glassy GeSbSeS (atomic ratio Ge:Sb:Se:S = 27:6:60:7) by an ML model of a learned potential -> mass density ρm 4.0 g cm⁻³
P10H6Cu3N16O4 (P21/c) by ML-r2SCAN+rVV10 -> hole mass 8 m0
crystalline WNb on amorphous ZrO2 by ML-DFT (r2SCAN) (remark: a learned potential made the glass) -> work of separation with slabs frozen at the interface geometry 3.3 J/m²
SrAlB3O7 (Cmme), O interstitial (O_i) by ML-r2SCAN with HSE06 band edges (remark: further charges may be stable) -> E(+1/0) - E_VBM 1.0 eV
MnMoO4 (I41/a), (001) surface by ML-DFT (r2SCAN) -> E_vac − E_VBM 6.6 eV
ZrZn2/O-terminated diamond(001) by ML-DFT (r2SCAN) -> γ_int -4.5 J/m²
Sr4MgAs2S8 (P-1), (001) surface by ML-DFT (r2SCAN) -> E_vac − E_VBM 5.0 eV
Cs12K2Rb4Bi3Sb3 (Pnnm), (100) surface plane by ML-r2SCAN+rVV10 -> surface energy 0.2 J/m²
ordered Mg0.5Zn0.5Sb2 (F222) by ML-r2SCAN+rVV10 -> formation energy from the elements -0.1 eV/atom
In0.125Ga0.875As0.6875P0.3125–Al0.9375Ga0.0625As0.875Sb0.125 heterointerface grown on GaAs(001) by ML-HSE06 with spin–orbit coupling (remark: this method failed a lab check) -> electron barrier from In0.125Ga0.875As0.6875P0.3125 into Al0.9375Ga0.0625As0.875Sb0.125 0.0 eV
amorphous As25Ge12Sb10Ga53 by an ML model of a learned potential -> mass density ρm 5.0 g cm⁻³
Ga(010)/1L-HfS2 junction by ML-r2SCAN+rVV10 with HSE06 band edges (remark: this method failed a lab check) -> n-SBH 0.3 eV
YAgAs2 (Pnma) by ML-r2SCAN+rVV10 -> formation energy from the elements -0.9 eV/atom
glassy SiSbSeS (atomic ratio Si:Sb:Se:S = 37:24:12:27) by ML-r2SCAN+D3 (remark: a learned potential made the glass) -> predicted energy gap excluding band tails 1.6 eV
Sc2PtAu (Pmc21), neutral vacant Sc site (VSc), Sc-rich by ML-DFT (r2SCAN) -> formation energy E_f 2.8 eV
calcium gallium sulfide (CaGa2S4) (Cccm), at 300 K by ML-r2SCAN+rVV10 -> lattice contribution to thermal conductivity in the isotopically pure limit 3 W/m-K
amorphous As29Te62Se9 by ML-r2SCAN+D3 (remark: a learned potential made the glass) -> per-atom formation energy 0.1 eV/atom
CdTe0.6875Se0.3125–AlSb heterointerface grown on InAs(001) by ML-HSE06 with spin–orbit coupling (remark: this method failed a lab check) -> electron barrier from CdSe0.3125Te0.6875 into AlSb 0.9 eV
Sr2PdZn2 (Amm2) by ML-DFT (r2SCAN) -> predicted Eg 0.0 eV
SrPtO3 (R-3) by ML-hybrid DFT (HSE06) -> predicted Eg 3.5 eV
Ag2SiSe2S (Cmc21), In replacing Si (InSi) by ML-DD-RSH-CAM (remark: further charges may be stable) -> E(+1/0) - E_VBM 0.2 eV
Ca3Mg3CrO7 (C2/m) by ML-DFT (r2SCAN) -> predicted Eg 1.2 eV
BaHf0.25Zr0.75O3–SrTi0.25Hf0.75O3 heterointerface grown on PbZrO3(001) by an ML model of a dielectric-dependent hybrid with spin–orbit coupling (remark: this method failed a lab check) -> electron barrier from BaZr0.75Hf0.25O3 into SrHf0.75Ti0.25O3 -0.5 eV
Ba3Sr9Cr4I4Br8 (C2/m) by ML-hybrid DFT (HSE06) -> formation energy from the elements -1.4 eV/atom
PtZn2Ga (Fm-3m) by ML-DFT (r2SCAN) -> compression modulus 137 GPa
ZnGa2ZrO6 (I212121) by ML-DFT (r2SCAN) -> predicted Eg 3.3 eV
glassy TaAsSe (atomic ratio Ta:As:Se = 15:59:26) by ML-r2SCAN with HSE06's shift (remark: a learned potential made the glass; this method failed a lab check) -> predicted Tauc optical gap 1.3 eV
Ti15SiO24 (P1), (11-1) surface by ML-DFT (r2SCAN) -> surface energy 1.1 J/m²
AgBiSnTe3 (P21/m) by ML-r2SCAN+rVV10 -> hole mass 0.4 m0
Ge2As6PdO16 (Cmcm) by ML-DD-r2SCANH with spin-orbit coupling -> predicted Eg 4.3 eV
CaSnO3–Y0.5La0.5ScO3 heterointerface grown on SrZr0.75Ge0.25O3(001) by an ML model of a dielectric-dependent hybrid with spin–orbit coupling (remark: this method failed a lab check) -> hole barrier from CaSnO3 into La0.5Y0.5ScO3 -0.8 eV
RuSn4Se2 (P-3m1) by ML-DFT (r2SCAN) -> formation energy from the elements -0.2 eV/atom